ML estimates for possibly hypothetical materials (not calculations):

Compound & Space group & Theory & Re ε_r at 633 nm wavelength \\
\hline
PtScTl & #189 & ML-r2SCAN & 5.1 \\
Fe3NiSnAs6 & P4/nmm & ML-r2SCAN & 1.1 \\
Ga4ScZr3 & #6 & ML-r2SCAN & 3.0 \\
Au2LaZr & #38 & ML-r2SCAN & -4.4 \\
Mg4SrZn & #51 & ML-r2SCAN & -19.5 \\
Au2LaRu & #62 & ML-r2SCAN & 3.2 \\
Fe3Mn6N5Ti2V3 & #123 & ML-r2SCAN & 3.2 \\
Hf2Zn7 & Cmcm & ML-r2SCAN & -2.7 \\
Bi2O4Pd & #108 & ML-r2SCAN & 6.5 \\
Sr2Cu3Au4 & Fmmm & ML-r2SCAN & -8.6 \\
HfRu2Sr10 & #63 & ML-r2SCAN & -5.0 \\
Zr5Ir19B6 & P6/mmm & ML-r2SCAN & 6.0 \\
PdCaRh2Ge2 & P4mm & ML-r2SCAN & -1.5 \\
CaIn5SeTe7 & #156 & ML-r2SCAN+rVV10 & 10.0 \\
V2CuGa & P21/m & ML-r2SCAN & 8.2 \\
CrIr3Y2 & #99 & ML-r2SCAN & -3.8 \\
Al11La3Ni & #123 & ML-r2SCAN & -1.0 \\
Cu3Pd2Si & #65 & ML-r2SCAN & -8.6 \\
Ba2Cu6GaPt & #166 & ML-r2SCAN & -4.5 \\
Cu4Sc3Sn2 & #189 & ML-r2SCAN & 2.4 \\
Hg3Pr5 & #6 & ML-r2SCAN & -3.8 \\
ZnY2O2 & I4/mmm & ML-r2SCAN & 0.9 \\
Ga2Si3V4Zr8 & #12 & ML-r2SCAN & 3.0 \\
Al4Ni5 & #164 & ML-r2SCAN & -3.1 \\
C6MoTi5 & #12 & ML-r2SCAN & 11.4 \\
Ag7Bi2Ge2Na & #194 & ML-r2SCAN & -7.8 \\
Cu4Os3Pd8W & P4mm & ML-r2SCAN & -14.2 \\
Sr2Pt5Sn4 & Fmmm & ML-r2SCAN & -3.2 \\
Ag4Bi5Sn & #139 & ML-r2SCAN & -16.7 \\
AlLaNi4 & #65 & ML-r2SCAN & -8.2 \\
LiSb3Pt & P4/mbm & ML-r2SCAN & -3.0 \\
ZnLa4Te5 & I4/mmm & ML-r2SCAN+rVV10 & 2.7 \\